# Neural-network predictions (not first-principles results)

Q: What does ML-HSE06 give for Zr6Co5Ni2Mo3Rh (space group R3)?
A: The estimated band gap is 0.0 eV.

Q: What does ML-HSE06 give for Rb3Y(BO3)2 (space group P-3m1)?
A: The estimated band gap is 4.4 eV.

Q: What does ML-HSE06 give for Nb4O9(O2) (space group P1)?
A: The estimated band gap is 3.2 eV.

Q: What does ML-HSE06 give for PmTiAsO6 (space group Cmm2) (remark: 4f levels left out)?
A: The estimated band gap is 3.7 eV.

Q: What does ML-HSE06 give for HfBaBr6 (space group R-3)?
A: The estimated band gap is 4.2 eV.

Q: What does ML-HSE06 give for NaTlGa2Te3 (space group C2/m)?
A: The estimated band gap is 1.3 eV.

Q: What does ML-HSE06 give for Y2BiSbO8 (space group Cmmm)?
A: The estimated band gap is 1.9 eV.

Q: What does ML-HSE06 give for Cs2Mn2CoCl8 (space group C2/m)?
A: The estimated band gap is 3.8 eV.

Q: What does ML-HSE06+D3 give for Sn9W4Se4S19 (space group P3)?
A: The estimated band gap is 0.9 eV.

Task: estimate the ML-HSE06 result for CsAs4O6At (space group P6/mmm).
Answer: estimated band gap 3.3 eV

Task: estimate the ML-HSE06 result for Tl6TaVS8 (space group P-43m).
Answer: estimated band gap 2.6 eV

Q: What does ML-HSE06 give for Li3ZnBiTe (space group R3m)?
A: The estimated band gap is 0.8 eV.

Q: What does ML-HSE06 give for Ni10Mn3O16 (space group C2/m)?
A: The estimated band gap is 2.8 eV.

Task: estimate the ML-G0W0 with spin-orbit coupling result for TlPTeS2 (space group Immm).
Answer: estimated band gap 1.6 eV

Q: What does ML-HSE06 give for La2ScSi (space group Amm2)?
A: The estimated band gap is 0.0 eV.

Q: What does ML-HSE06 give for ZnGa6GeP8 (space group Cm)?
A: The estimated band gap is 1.7 eV.